Surrogate-model predictions

| Crystal | System | Functional | Remark | (+2/+3) charge transition level above the VBM [eV] |
|---|---|---|---|---|
| monoclinic HfO2 | substitutional Re on the Hf site adjacent to vanadium in an interstitial position | estimated HSE | shallow levels aren't counted | 2.75 |